Predictions of a model fitted to DFT for possibly hypothetical materials (not simulated directly).

ML-r2SCAN+rVV10 gives Pm-3m CuAu3(110) on I4/m Ga2Te5(101) an interfacial dipole shift of 0.0 eV.

ML-r2SCAN+rVV10 gives Pm-3m LaAlO3(100) on Pnma Cs2S(100) an interfacial dipole shift of 1.5 eV.

ML-r2SCAN+rVV10 predicts that Fm-3m NaBr(100) on Pnma ThS2(001) has an interfacial dipole shift of -0.7 eV.

ML-r2SCAN+rVV10 gives the cubic VH₂(111)/cubic Rb₂Se(111) interface an interfacial dipole shift of 1.7 eV.